Machine-learning estimates

crystal & symmetry & method & second-order elastic constant C$_{66}$ [GPa] \\
\hline
CaTi$_{2}$O$_{4}$ & P2/c & ML-r2SCAN+U & 66.0 \\
CaSc$_{2}$In$_{9}$ & P4/mmm & ML-r2SCAN & 27.5 \\
Ca8Al2Ga & C2/m & ML-r2SCAN & 25.2 \\
NbRu$_{6}$Cu$_{5}$ & Immm & ML-r2SCAN & 113.1 \\
CuMg$_{2}$Rh$_{4}$In & P4/mmm & ML-r2SCAN & 49.5 \\
YBiTe$_{3}$ & P2$_{1}$/m & ML-r2SCAN+rVV10 & 17.4 \\
SmO2(IO3) & Pna21 & ML-r2SCAN & 27.1 \\
Ge$_{10}$H$_{10}$Cl$_{6}$N$_{2}$O$_{2}$I & P$\bar{1}$ & ML-r2SCAN+rVV10 & 5.9 \\
RbB(IO3)4 & C2 & ML-r2SCAN & 16.7 \\
Hf$_{10}$Sc$_{3}$Pd$_{2}$Au$_{3}$ & P$\bar{1}$ & ML-r2SCAN & 54.7 \\
AuMn$_{2}$Pt$_{9}$ & P4/mmm & ML-r2SCAN & 101.8 \\
Li$_{2}$Ce$_{2}$Ge$_{3}$ & Cmcm & ML-r2SCAN & 50.0 \\
FeNi$_{5}$Rh$_{2}$ & I4/mmm & ML-r2SCAN & 138.3 \\
Ca$_{3}$Tl$_{5}$ & Cmcm & ML-r2SCAN & 15.7 \\
V$_{3}$CaIr$_{2}$ & P4/mmm & ML-r2SCAN & 67.9 \\
RaCaNb$_{2}$Co$_{4}$O$_{13}$ & I4/mmm & ML-r2SCAN+U & 104.1 \\